Calculated results with some random noise added

compound & space group & case & method & remark & result \\
\hline
beta-Ga2O3 & C2/m & Ti_Ga substitution beside C at an O site & approximate HSE06 & the host may rearrange around C_O–Ti_Ga(+5); C_O–Ti_Ga(+5) may not be converged & thermodynamic charge transition level (+5/+3) from the valence band 2.23 eV \\
cubic Y2O3 & Ia-3 & Ge on Y's site next to interstitial H & approximate HSE06 & some electrons of Ge_Y–H_i(-4) may be the host's own & ε(-2/-4) above the valence band maximum 5.78 eV \\
In0.5Ga0.5As, with In and Ga in alternate (001) planes (the real alloy is mostly random) & - & C_As-C_As complex & approximate HSE06 & - & +2/-2 charge-state transition energy above the VBM 0.27 eV \\
α-quartz SiO2 & - & C on the O site paired with a Cu_i interstitial & approximate HSE06 & - & energy of the +2/+1 transition above the valence band top 0.83 eV \\
monoclinic HfO2 & P21/c & substitutional Y on the Hf site adjacent to Mg substituting for Hf & approximate HSE06 & - & -1/-3 charge-state transition energy above the VBM 1.51 eV \\
hexagonal La2O3 & P-3m1 & Zr on La's site next to a vacancy of La & approximate HSE06 & the host may rearrange around Zr_La–v_La(-4); Zr_La–v_La(-4) may not be converged & -3/-4 level, VBM-referenced 4.95 eV \\
beta-Si3N4 & P63/m & first-neighbour pair formed by the C-on-N substitution and the Mg_Si substitutional defect & approximate HSE06 & C_N–Mg_Si can rearrange into a lower defect & +2/+1 charge-state transition energy above the VBM 0.47 eV \\
4H-SiC & - & single Be atom replacing Si immediately neighbouring one As atom in place of a host Si atom & approximate HSE06 & - & location of ε(0/-1) above the valence band edge 0.79 eV \\
CaF2 & Fm-3m & single F interstitial adjacent to Y substituting for Ca & approximate HSE06 & the host may rearrange around Y_Ca–F_i(-1) & ε(0/-1) referenced to the valence band edge 9.11 eV \\
diamond & - & Al on C's site next to S on C's site & approximate HSE06 & - & transition level above valence band (+1/0) 3.72 eV \\
Hf0.5Zr0.5O2 in hafnia's polar orthorhombic form, with Hf and Zr in alternate (001) planes & - & C on O's site next to La on Zr's site & approximate HSE06 & - & 0/-1 level relative to the VBM 3.33 eV \\
alpha-Al2O3 & R-3c & complex of one Cl atom in place of a host O atom and one F atom in place of a host O atom at nearest-neighbour separation & approximate HSE06 & a lower state of Cl_O–F_O(+3) may be missing & energy of the +3/+2 transition above the valence band top 0.22 eV \\
cubic GaAs & - & vacancy left by a missing As atom directly beside Cu at a site normally held by Ga & approximate HSE06 & - & ε(+1/-1) above the valence band maximum 0.13 eV \\
wurtzite AlN & P63mc & lithium replacing an aluminum atom paired with titanium at an aluminum site & approximate HSE06 & - & energy of the -1/-2 transition above the valence band top 4.73 eV \\
monoclinic ZrO2 & P21/c & C on O's site next to La on Zr's site & approximate HSE06 & the host may rearrange around C_O–La_Zr(+5); C_O–La_Zr(+5) may not be converged & ε(+5/+3) above the valence band maximum 2.57 eV \\
diamond cubic Si & Fd-3m & Sn_Si substitutional defect in the first coordination shell of the Si monovacancy & approximate HSE06 & - & (0/-1) level measured from the valence band maximum 1.01 eV \\